Estimates from a network trained on simulations for possibly hypothetical materials:

[ML-r2SCAN+rVV10 with HSE06 band edges] YPO4 (100) (zircon type) with a Mo (110) overlayer: n-type Schottky barrier height = 3.29 eV
[ML-r2SCAN+rVV10] Ca9(OH)16Te·H2O in Cm: me* = 0.60 m0
[ML-HSE06 + spin-orbit coupling] GaAs/Al0.0625Ga0.9375As0.6875P0.3125 heterostructure grown on InP(110) (remark: this method failed a lab check): conduction-band offset (Al0.0625Ga0.9375As0.6875P0.3125 minus GaAs) = 0.14 eV
[ML-HSE] CaSb2Zn2 in P-3m1, Sb interstitial (Sb_i) (remark: further charges may be stable): acceptor level (0/-) above Ev = 0.11 eV
[ML-r2SCAN and HSE06] CeCuS2 in P21/c: static εr = 19.0
[ML-HSE06 + spin-orbit coupling] In0.625Ga0.375As/GaP0.375Sb0.625 on InP(001) (remark: this method failed a lab check): conduction-band offset (GaP0.375Sb0.625 minus In0.625Ga0.375As) = 0.78 eV
[ML-r²SCAN] Al3N4Zr2 (10-1) in C2/m: work function Φ = 2.87 eV
[ML-HSE] Ca2Gd4CN4O4 in C2/c, (100) surface, from the bulk band edges: IP = 4.09 eV
[ML-r2SCAN+rVV10] CaO (001) (rock salt type) with a V (110) overlayer (remark: this method failed a lab check): ideal work of separation (W_sep) = 1.25 J m-2
[ML-r²SCAN] Ba8IrZrAg2 in P2/m: Drude plasma energy ħΩ_p = 1.53 eV
[ML-r2SCAN+rVV10] HgCdTe2 (100) [P-4m2] [zincblende (110)] grown on LaAlO3 (10-14) [R-3c] (remark: this method failed a lab check): separation work = 0.52 J m-2
[ML-r2SCAN+U] Ba2CoO4Zn in P3121, at T = 300 K: lattice thermal conductivity κ_pure of isotopically pure material = 2.26 W/(m·K)
[ML-r²SCAN] Ba5SrO6 in C2/m: compression modulus = 77 GPa
[ML-r²SCAN] BaGaPt2 (011) in Pmmn: surface formation energy = 0.89 J m-2
[ML-r2SCAN+rVV10 with HSE06 band edges] SrPd2 (111) [Fd-3m]/RuAl2 (001) [Fddd] (remark: this method failed a lab check): n-type Schottky barrier height = 0.92 eV
[ML-r²SCAN] Ca3Ta on amorphous HfO2 (remark: a learned potential made the glass; this method failed a lab check): EWF = 3.24 eV
[ML-r²SCAN] LiSi2As3 in Cc: electronic part of the relative permittivity at the r²SCAN level = 10.4
[an ML model of the study of a defect (r2SCAN+rVV10, against HSE06's band edges, with one trapped carrier's self-interaction removed)] Al7As5Se3 in Pmc21, As-site Ge (GeAs) (remark: further charges may be stable): defect formation energy E_f (EF at midgap, most favorable chemical potentials) = 0.58 eV
[ML-r²SCAN] RhSb2Ti5 in I4/mcm: Drude plasma energy ħΩ_p = 2.19 eV
[ML-HSE06 + spin-orbit coupling] Al0.75Ga0.25N/In0.125Al0.3125Ga0.5625N on ZnO(0001) (remark: this method failed a lab check): valence-band offset (Al0.75Ga0.25N minus In0.125Al0.3125Ga0.5625N) = -0.24 eV
[ML-r2SCAN+rVV10 with HSE06 band edges] InGaO3 (0001) [P63/mmc] on top of RuSb2 (110) [Pnnm]: valence-band offset (InGaO3 minus RuSb2) = -2.93 eV
[ML-r2SCAN+rVV10] In2N3Y (116) in I-4m2: IP = 4.37 eV
[ML-r²SCAN] Ge7Mn2Ru2AlO2 in Imm2: G = 61 GPa
[ML-r²SCAN] Cl9Nb3STe2 in P3m1: compression modulus = 11.6 GPa